Note: every value here is a machine-learned estimate of the named method's result; none was calculated or measured. Some random noise has been added.

As for the (Ta_{Ga} + Be_{Ga}) complex in CuAu-I ordered InGaAs2 (P-4m2, ordered alloy structure), the pairing energy for neutral defects (energy cost of separating the pair) with ML-HSE06 hybrid DFT comes out at about 1.1 eV.
For reference, the ML-HSE06 hybrid DFT Eb (positive = bound) for neutral defects for the Pd_i–Li_i center in zincblende indium monophosphide (F-43m) is about 0.83 eV.
ML-HSE06 hybrid DFT | S on O's site next to S on O's site in wurtzite BeO (P63mc) | complex binding energy (neutral defects, isolated defects minus complex) | -0.5 eV
The ML-HSE06 hybrid DFT result for the binding energy (neutral pair from neutral constituents, energy cost of separating the pair) of the V_Zn–Br_O complex in zinc oxide is about 3.5 eV.
The ML-HSE06 hybrid DFT data give the neutral complex binding energy for the nearest-neighbour configuration of an extra Ti atom on the monolayer and As substituting for Mo in 1L MoSe2 as about 3.7 eV.
Based on ML-HSE06 hybrid DFT, the binding energy Eb (isolated defects minus complex) for neutral pair from neutral constituents for Sb on O's site next to interstitial Co in theta-Al2O3 (C2/m) is estimated at 4.54 eV.
